# Values estimated by a neural network for possibly hypothetical materials

Task: estimate the ML-hybrid DFT (HSE06) result for LuCrOSe2 (C2/m, #12).
Answer: estimated band gap 0.31 eV

Q: What does ML-hybrid DFT (HSE06) give for Ba4PbTeBr2 (P2/m, #10)?
A: The estimated band gap is 0.00 eV.

Q: What does ML-hybrid DFT (HSE06) give for Cs8O3Br2 (C2/m, #12)?
A: The estimated band gap is 2.00 eV.

Task: estimate the ML-G0W0 with spin-orbit coupling result for Mg3Bi4Te3Se3O3 (P-1, #2).
Answer: estimated band gap 0.91 eV

Q: What does ML-hybrid DFT (HSE06) give for N12H12O2 (Cc)?
A: The estimated band gap is 5.39 eV.

Task: estimate the ML-hybrid DFT (HSE06) result for HgDy2Te4 (Fd-3m, #227) (remark: 4f levels left out).
Answer: estimated band gap 0.23 eV

Q: What does ML-hybrid DFT (HSE06) give for Ba2SrRhO6 (Fm-3m, #225)?
A: The estimated band gap is 1.37 eV.

Task: estimate the ML-hybrid DFT (HSE06) result for Ca3BeTe2 (P-3m1, #164).
Answer: estimated band gap 0.00 eV